amorphous Si78B17Ca5 oxynitride with 45% N | ML-r²SCAN+rVV10 (remark: a learned potential made the glass) | average number of nearest neighbors per cation: 3.9
a-Si0.91Y0.09O0.94N0.68 | ML-r²SCAN+rVV10 (remark: a learned potential made the glass) | average number of nearest neighbors per cation: 4.2
amorphous Si64Sn22Co14 oxide | ML-r²SCAN+rVV10 (remark: a learned potential made the glass) | average number of nearest neighbors per cation: 4.4
a-HfO2-MgO-SiO2-SrO (molar ratio 41:28:18:13) | ML-r²SCAN+rVV10 (remark: a learned potential made the glass) | average number of nearest neighbors per cation: 5.5
a-Al0.62Y0.21Ca0.17O1.08N0.22 | ML-r²SCAN+rVV10 (remark: a learned potential made the glass) | average number of nearest neighbors per cation: 4.9
a-Ta2O5-Al2O3 (molar ratio 56:44) | ML-r²SCAN+rVV10 (remark: a learned potential made the glass) | average number of nearest neighbors per cation: 5.1
amorphous Si75Se25 oxide | ML-r²SCAN+rVV10 (remark: a learned potential made the glass) | average number of nearest neighbors per cation: 4.0
amorphous Ta60S27Si13 oxide | ML-r²SCAN+rVV10 (remark: a learned potential made the glass) | average number of nearest neighbors per cation: 4.9
a-TeO2-Sc2O3 (molar ratio 75.8:24.2) | ML-r²SCAN+rVV10 (remark: a learned potential made the glass) | average number of nearest neighbors per cation: 4.7
a-GeO2-MgO (molar ratio 79:21) | ML-r²SCAN+rVV10 (remark: a learned potential made the glass) | average number of nearest neighbors per cation: 4.4
amorphous Zn53Ga28Sn19 oxide | ML-r²SCAN+rVV10 (remark: a learned potential made the glass) | average number of nearest neighbors per cation: 4.7
a-Al2O3-ZrO2-GeO2 (molar ratio 70.9:20.5:8.5) | ML-r²SCAN+rVV10 (remark: a learned potential made the glass) | average number of nearest neighbors per cation: 4.8
a-Al2O3-SiO2-Y2O3 (molar ratio 59.7:31.9:8.4) | ML-r²SCAN+rVV10 (remark: a learned potential made the glass) | average number of nearest neighbors per cation: 4.6
a-ZrO2-PbO-HfO2 (molar ratio 47:28:25) | ML-r²SCAN+rVV10 (remark: a learned potential made the glass) | average number of nearest neighbors per cation: 5.9
amorphous Si72Ag28 oxynitride with 53% N | ML-r²SCAN+rVV10 (remark: a learned potential made the glass) | average number of nearest neighbors per cation: 4.4
a-SnO2-BaO (molar ratio 55:45) | ML-r²SCAN+rVV10 (remark: a learned potential made the glass) | average number of nearest neighbors per cation: 6.0
amorphous Zr53La18Si18Ca11 oxynitride with 8% N | ML-r²SCAN+rVV10 (remark: a learned potential made the glass) | average number of nearest neighbors per cation: 6.0
amorphous Zr93W7 oxide | ML-r²SCAN+rVV10 (remark: a learned potential made the glass) | average number of nearest neighbors per cation: 6.5
amorphous Sr78B15Al7 oxynitride with 71% N | ML-r²SCAN+rVV10 (remark: a learned potential made the glass) | average number of nearest neighbors per cation: 5.1
a-HfO2-Al2O3-ZnO (molar ratio 63:23.5:13.6) | ML-r²SCAN+rVV10 (remark: a learned potential made the glass) | average number of nearest neighbors per cation: 5.5
a-ZrO2-TiO2 (molar ratio 54:46) | ML-r²SCAN+rVV10 (remark: a learned potential made the glass) | average number of nearest neighbors per cation: 6.2
a-ZnO-In2O3-Nb2O5 (molar ratio 75:13.8:11.2) | ML-r²SCAN+rVV10 (remark: a learned potential made the glass) | average number of nearest neighbors per cation: 4.8
amorphous Zn81In19 oxide | ML-r²SCAN+rVV10 (remark: a learned potential made the glass) | average number of nearest neighbors per cation: 4.3
a-SiO2-SrO (molar ratio 85:15) | ML-r²SCAN+rVV10 (remark: a learned potential made the glass) | average number of nearest neighbors per cation: 4.4
amorphous Zn71Sn15Nb14 oxide | ML-r²SCAN+rVV10 (remark: a learned potential made the glass) | average number of nearest neighbors per cation: 4.7
amorphous Si45Y31Al24 oxynitride with 25% N | ML-r²SCAN+rVV10 (remark: a learned potential made the glass) | average number of nearest neighbors per cation: 4.8
a-In2O3-Ga2O3-GeO2 (molar ratio 46.8:33.3:19.8) | ML-r²SCAN+rVV10 (remark: a learned potential made the glass) | average number of nearest neighbors per cation: 5.1
a-HfO2-Nb2O5-Ta2O5 (molar ratio 87.6:6.7:5.6) | ML-r²SCAN+rVV10 (remark: a learned potential made the glass) | average number of nearest neighbors per cation: 6.3
a-ZnO-SiO2-In2O3 (molar ratio 50:41.3:8.7) | ML-r²SCAN+rVV10 (remark: a learned potential made the glass) | average number of nearest neighbors per cation: 4.3
a-ZrO2-HfO2-TiO2 (molar ratio 68:17:15) | ML-r²SCAN+rVV10 (remark: a learned potential made the glass) | average number of nearest neighbors per cation: 6.4
a-SiO2-HfO2-TiO2 (molar ratio 47:43:10) | ML-r²SCAN+rVV10 (remark: a learned potential made the glass) | average number of nearest neighbors per cation: 5.0
a-La2O3-Ta2O5-TiO2 (molar ratio 53.6:25:21.4) | ML-r²SCAN+rVV10 (remark: a learned potential made the glass) | average number of nearest neighbors per cation: 6.6